formula; symmetry; method; static relative permittivity
Er2MoO5; P42/m, no. 84; ML-r2SCAN+rVV10; 19.5
BaO2; Pnma, no. 62; ML-r²SCAN; 15.0
Ho2TeSe2; Immm, no. 71; ML-r2SCAN and r2SCAN+rVV10; 14.6
RaPd(IO3)4; P21/c, no. 14; ML-r2SCAN+U and HSE06; 9.3
Mg3In6Ga2Te17; R-3m, no. 166; ML-r2SCANh; 15.7
LiPb2IO6; P21/c, no. 14; ML-r²SCAN; 42.9
Ag2HfF6; C2/c, no. 15; ML-r2SCAN and HSE06; 11.0
Cu3Mg2TaO6; C2/m, no. 12; ML-r2SCAN+U and HSE06; 11.2
LuWN3; R3c, no. 161; ML-r²SCAN; 57.0
H4Mn3Fe3Sb2O16; P1, no. 1; ML-r2SCAN+U, with HSE06's ε∞; 12.7
ordered Mg0.8Zn0.2Se; R3m, no. 160; ML-r²SCAN; 7.2
SrCdF4; Cmc21, no. 36; ML-r²SCAN; 10.2
Sn(AsF3)2(AsF6)2; P21/c, no. 14; ML-r2SCAN+U+rVV10 and HSE06; 8.5
BaZr3O4N2; C2/m, no. 12; ML-PBEsol+U; 23.9
Hf2TiO6; Pbcn, no. 60; ML-r²SCAN; 32.2
SrAlGeCl; P3m1; ML-r²SCAN; 15.4
Ba2Ni(OH)6; R-3m, no. 166; ML-r2SCAN+U, with HSE06's ε∞; 13.9
ordered In0.2Al0.8As; P21, no. 4; ML-r²SCAN; 10.9
HoMg3TlTe2Se3; Cc, no. 9; ML-r2SCAN and r2SCAN+rVV10; 13.7
Cu2NbO4F; Cmc21; ML-r²SCAN; 16.9
GeRuTe; Pmn21; ML-r²SCAN; 30.9
Er2MoO6; C2/c, no. 15; ML-r2SCANh; 16.8
Fr2TlGe3F9; Pm, no. 6; ML-r²SCAN; 10.0
GeF4; I4/mmm, no. 139; ML-r2SCAN and r2SCAN+rVV10; 7.4
Rb6Sn3P7; Cmcm, no. 63; ML-HSEsol; 9.4
S4N4; I-42m, no. 121; ML-r²SCAN; 4.12
Al7Tl7BiIrSe17; P-1; ML-r2SCAN+rVV10; 22.9
CdMgPF; P4/nmm, no. 129; ML-r²SCAN; 19.0
CsBi2CuS4; P312; ML-r²SCAN; 50.8
KNa7Zn2O6; C2/m, no. 12; ML-r2SCAN and HSE06; 9.4
Bi2MgO4; C2/m, no. 12; ML-r²SCAN; 29.5
Mg(OH)2·H2O; R3; ML-r²SCAN; 5.24